Output of a DFT surrogate for materials that may not exist (not first-principles results).

Ta3Mo on a-HfSiO4, with 7 O/nm² at the interface / ML-DFT-r2SCAN (remark: a learned potential made the glass) / ideal work of separation with unrelaxed surfaces: 1.67 J/m²
crystalline IrMo on a-SiO2 / ML-DFT-r2SCAN (remark: a learned potential made the glass) / ideal work of separation with unrelaxed surfaces: 1.49 J/m²
largely disordered ReTl on a-HfSiO4 / ML-DFT-r2SCAN (remark: a learned potential made the glass) / ideal work of separation with unrelaxed surfaces: 0.42 J/m²
Cr3Rh on amorphous HfSiO4 / ML-DFT-r2SCAN (remark: a learned potential made the glass) / ideal work of separation with unrelaxed surfaces: 1.51 J/m²
ZrPt on a-HfO2 / ML-DFT-r2SCAN (remark: a learned potential made the glass) / ideal work of separation with unrelaxed surfaces: 3.28 J/m²
IrY on a-HfO2 / ML-DFT-r2SCAN (remark: a learned potential made the glass) / ideal work of separation with unrelaxed surfaces: 3.20 J/m²
crystalline Tc on a-HfO2, with 2 O/nm² at the interface / ML-DFT-r2SCAN (remark: a learned potential made the glass) / ideal work of separation with unrelaxed surfaces: 2.22 J/m²
Nb3Ba on a-Al2O3 / ML-DFT-r2SCAN (remark: a learned potential made the glass) / ideal work of separation with unrelaxed surfaces: 1.94 J/m²